Machine-learning estimates, not calculations

surrogate r²SCAN+rVV10 run on Fm-3m Th(100) on R-3m Y2C(10-14) finished: work of separation = 2 J/m^2
surrogate r²SCAN+rVV10 run on P4/mmm NbIr(110) on Fm-3m Al(111) finished: work of separation = 4.2 J/m^2
surrogate r²SCAN+rVV10 run on cubic ScPd3(100) on hexagonal Zr5Al3C(10-10) finished: work of separation = 4.2 J/m^2
surrogate r²SCAN+rVV10 run on Fm-3m TiN(100) on Pm-3m TmIn3(100) finished: work of separation = 1.4 J/m^2